Neural-network predictions for known or invented materials (not simulated directly)

When Cr at the Ge position (Cr(Ge)) in tetragonal GeSe2 (I-42d) is calculated with ML-DFT-HSE06 (remark: further charges may be stable), the (0/+1) thermodynamic transition level above the valence band edge is 0.01 eV.

When Sn on In's site in Cu2InBSe4 (I-4) is calculated with ML-r²SCAN with HSE06 band edges (remark: further charges may be stable), the (0/+1) thermodynamic transition level above the valence band edge is 1.19 eV.

When Sb on the Al site (Sb(Al)) in cubic AlIn7Sb8 (F-43m) is calculated with ML-DFT-HSE06 (remark: further charges may be stable), the (0/+1) thermodynamic transition level above the valence band edge is 0.53 eV.

We ran ML-DFT-HSE06 on La at the Ba position (La(Ba)) in monoclinic BaLiB5O9 (P2_1/c) (remark: further charges may be stable) and found that its (0/+1) thermodynamic transition level above the valence band edge is 5.98 eV.

When an O interstitial (O(i)) in trigonal MnFeO2 (P3m1) is calculated with ML-r²SCAN with HSE06 band edges (remark: further charges may be stable), the (0/+1) thermodynamic transition level above the valence band edge is 0.61 eV.

When Se on the Hf site (Se(Hf)) in hexagonal HfBaSe3 (P6_3cm) is calculated with ML-r²SCAN with HSE06 band edges (remark: further charges may be stable), the (0/+1) thermodynamic transition level above the valence band edge is 0.17 eV.

We ran ML-r²SCAN with HSE06 band edges on Ti on the Ba site (Ti(Ba)) in monoclinic TiBaSiO5 (C2/c) (remark: further charges may be stable) and found that its (0/+1) thermodynamic transition level above the valence band edge is 4.06 eV.

When S on the Ga site (S(Ga)) in tetragonal GaAgS2 (I-42d) is calculated with ML-DFT-HSE06 (remark: further charges may be stable), the (0/+1) thermodynamic transition level above the valence band edge is 0.48 eV.

We ran ML-DFT-HSE06 on Si at the Al position (Si(Al)) in monoclinic AlSrCO4F (C2/c) (remark: further charges may be stable) and found that its (0/+1) thermodynamic transition level above the valence band edge is 5.79 eV.

We ran ML-r²SCAN with HSE06 band edges on a N interstitial (N(i)) in hexagonal AlBe2CN (P6_3cm) (remark: further charges may be stable) and found that its (0/+1) thermodynamic transition level above the valence band edge is 0.90 eV.

We ran ML-r²SCAN with HSE06 band edges on Cr at the Cu position (Cr(Cu)) in tetragonal BeCu2SiS4 (I-42m) (remark: further charges may be stable) and found that its (0/+1) thermodynamic transition level above the valence band edge is 0.94 eV.

We ran ML-DFT-HSE06 on Si on the C site (Si(C)) in hexagonal SiC (P6_3mc) (remark: further charges may be stable) and found that its (0/+1) thermodynamic transition level above the valence band edge is 0.30 eV.

When Fe on Zn's site in NaZnP (P4/nmm) is calculated with ML-r²SCAN with HSE06 band edges (remark: further charges may be stable), the (0/+1) thermodynamic transition level above the valence band edge is 0.39 eV.

When Cl at the S position (Cl(S)) in tetragonal PtS (P4_2/m) is calculated with ML-r²SCAN with HSE06 band edges (remark: further charges may be stable), the (0/+1) thermodynamic transition level above the valence band edge is 1.20 eV.

When a P interstitial (P(i)) in monoclinic MgSiP2 (P2_1/c) is calculated with ML-r²SCAN+rVV10 with HSE06 band edges (remark: further charges may be stable), the (0/+1) thermodynamic transition level above the valence band edge is 0.87 eV.

We ran ML-r²SCAN with HSE06 band edges on a Mg interstitial (Mg(i)) in orthorhombic PtSn2MgO6 (Cmmm) (remark: further charges may be stable) and found that its (0/+1) thermodynamic transition level above the valence band edge is 1.23 eV.

When Ge at the In position (Ge(In)) in hexagonal InP (P6_3mc) is calculated with ML-DFT-HSE06 (remark: further charges may be stable), the (0/+1) thermodynamic transition level above the valence band edge is 1.44 eV.

We ran ML-DD-RSH-CAM on Sn at the Si position (Sn(Si)) in monoclinic BeSiAsP (Cc) (remark: further charges may be stable) and found that its (0/+1) thermodynamic transition level above the valence band edge is 0.01 eV.

We ran ML-DD-RSH-CAM on In at the Cd position (In(Cd)) in tetragonal Cd2TeSe (P-4m2) (remark: further charges may be stable) and found that its (0/+1) thermodynamic transition level above the valence band edge is 1.74 eV.

We ran ML-r²SCAN with HSE06 band edges on Y at the Ca position (Y(Ca)) in monoclinic PaCa2Cs3Te6 (C2/m) (remark: further charges may be stable) and found that its (0/+1) thermodynamic transition level above the valence band edge is 1.78 eV.

When Se on the Te site (Se(Te)) in tetragonal Si2Te3Se (I-4) is calculated with ML-DD-RSH-CAM (remark: further charges may be stable), the (0/+1) thermodynamic transition level above the valence band edge is 0.01 eV.

We ran ML-DFT-HSE06 on F at the Se position (F(Se)) in hexagonal WSe2 (P6_3/mmc) (remark: further charges may be stable) and found that its (0/+1) thermodynamic transition level above the valence band edge is 0.71 eV.

When an O-site vacancy (V(O)) in tetragonal PrOCl (P4/nmm) is calculated with ML-r²SCAN+rVV10 with HSE06 band edges (remark: further charges may be stable; 4f levels left out), the (0/+1) thermodynamic transition level above the valence band edge is 4.14 eV.

When N on Al's site in Al11O15N (P1) is calculated with ML-DFT-HSE06 (remark: further charges may be stable), the (0/+1) thermodynamic transition level above the valence band edge is 1.00 eV.